compound; symmetry; theory; Drude plasma frequency [eV]
TiFeO; Pnma; ML-r2SCAN; 1.92
Pd4Ag3Hg; R-3m, #166; ML-r2SCAN; 5.69